tetragonal PaNp₄S₁₀ (space group I4/m, no. 87) by ML-r²SCAN => cohesive energy E_c 5.5 eV per atom
CaTiTe2OsPd2 (space group P-6m2) by ML-r²SCAN => cohesive energy E_c 4.5 eV per atom
orthorhombic Al₂ZnO₅ (space group Cmcm, no. 63) by ML-r²SCAN => cohesive energy E_c 5.2 eV per atom
monoclinic BaThC₂N₃ (space group P2₁, no. 4) by ML-r²SCAN => cohesive energy E_c 6.3 eV per atom
triclinic TlAg₂HgSbTe₂ (space group P1̄, no. 2) by ML-r²SCAN => cohesive energy E_c 2.3 eV per atom
triclinic Li₂Na₅F₁₂ (space group P1̄, no. 2) by ML-r²SCAN => cohesive energy E_c 3.3 eV per atom
BaFe2GeTe6 (space group P-1) by ML-r²SCAN => cohesive energy E_c 3.3 eV per atom
tetragonal La₂Zr₄CoSi₂C₂ (space group I4mm, no. 107) by ML-r²SCAN => cohesive energy E_c 6.1 eV per atom
orthorhombic Mg₂AsN₃ (space group Cmc2₁, no. 36) by ML-r²SCAN => cohesive energy E_c 4.1 eV per atom
monoclinic Cr(TeO₃)Nb (space group P2₁/c, no. 14) by ML-r²SCAN+rVV10 => cohesive energy E_c 5.7 eV per atom
orthorhombic CeNi₂GeN (space group Cmcm, no. 63) by ML-r²SCAN => cohesive energy E_c 5.2 eV per atom
cubic BaSrTiBi₂ (space group Fm3̄m, no. 225) by ML-r²SCAN+rVV10 => cohesive energy E_c 3.5 eV per atom
cubic Mg₂Ge₁₁ (space group Pm3̄, no. 200) by ML-r²SCAN+rVV10 => cohesive energy E_c 3.7 eV per atom
orthorhombic ordered Ba₂Ti₀.₅Zr₀.₅O₄ (space group Cmmm, no. 65) by ML-r²SCAN => cohesive energy E_c 6.3 eV per atom
triclinic Ru₁₆H₁₆ClN₃Te₄ (space group P1̄, no. 2) by ML-r²SCAN+rVV10 => cohesive energy E_c 4.4 eV per atom
rhombohedral Nb₂Hf₃Fe (space group R3̄m, no. 166) by ML-r²SCAN => cohesive energy E_c 6.1 eV per atom